compound; space group; system; method; remark; transition level above valence band (0/-1) [eV]
YMgAlS4; Imma, orthorhombic; V_{Y} center; ML-HSE06; further charges may be stable; 1.03
Sr2Bi2Te5; P21/m; Sr on Bi's site; ML-r2SCAN with HSE06 band edges; further charges may be stable; 0.02
BaB4O7; Pmn2_1, orthorhombic; K_{Ba} center; ML-DD-RSH-CAM; further charges may be stable; 2.20
SrMg2(CO3)2F2; Cmcm, orthorhombic; O_{F} center; ML-r2SCAN with HSE06 band edges; further charges may be stable; 2.84